Task: estimate the ML-r2SCAN+rVV10 result for a Fe(110) coating on YAlO3(001) (remark: this method failed a lab check).
Answer: work of separation 1.88 J/m²

Q: What does ML-r2SCAN+rVV10 give for a CuPd(110) coating on TiSi(001) (remark: this method failed a lab check)?
A: The work of separation is 3.63 J/m².

Task: estimate the ML-r2SCAN+rVV10 result for a Pd(001) coating on CaWO4(112) (remark: this method failed a lab check).
Answer: work of separation 0.80 J/m²

Q: What does ML-r2SCAN+rVV10 give for a Pd(111) coating on Mg2SiO4(100) (remark: this method failed a lab check)?
A: The work of separation is 1.06 J/m².

Q: What does ML-r2SCAN+rVV10 give for a Ca(111) coating on Y2O3(110) (remark: this method failed a lab check)?
A: The work of separation is 1.10 J/m².

Q: What does ML-r2SCAN+rVV10 give for a CuPd(110) coating on CoSi2(111) (remark: this method failed a lab check)?
A: The work of separation is 3.66 J/m².

Task: estimate the ML-r2SCAN+rVV10 result for a Ni(001) coating on YTaO4(010) (remark: this method failed a lab check).
Answer: work of separation 1.15 J/m²

Q: What does ML-r2SCAN+rVV10 give for Ru(0001) on Si-ended CoSi(111) (FeSi structure) (remark: this method failed a lab check)?
A: The work of separation is 4.33 J/m².

Q: What does ML-r2SCAN+rVV10 give for a Tl(0001) coating on corundum-structured Al2O3(0001) (remark: this method failed a lab check)?
A: The work of separation is 0.66 J/m².

Task: estimate the ML-r2SCAN+rVV10 result for an Au(001) coating on MoSi-ended Mo3Si(001) (remark: this method failed a lab check).
Answer: work of separation 3.12 J/m²

Q: What does ML-r2SCAN+rVV10 give for a Pd(001) coating on Sc-ended ScB2(11−21) (remark: this method failed a lab check)?
A: The work of separation is 3.81 J/m².

Q: What does ML-r2SCAN+rVV10 give for a TiN(001) coating on VN(110) (remark: this method failed a lab check)?
A: The work of separation is 2.51 J/m².